| Crystal | Symmetry | Method | Average electron effective mass [m₀] |
|---|---|---|---|
| RaCaSiO4 | P21/m | ML-DFT-r2SCAN | 0.44 |
| CsTh2P3 | P-3m1 | ML-r2SCAN+rVV10 | 0.45 |
| Rb8O3Cl2 | C2/m | ML-r2SCAN, without spin-orbit coupling, over all directions | 0.45 |
| Cs2BeO2 | P21/c | ML-DFT-r2SCAN | 0.46 |
| Y3V4SbPd2O19 | Pmna | ML-DFT-r2SCAN | 7.3 |
| K2MnTi3O9 | P63/m | ML-DFT-r2SCAN | 7.5 |
| Tl2LiNaF6 | Fm-3m | ML-DFT-r2SCAN | 1.07 |
| BiLaO3 | Cmc21 | ML-r2SCAN, without spin-orbit coupling, over all directions | 1.05 |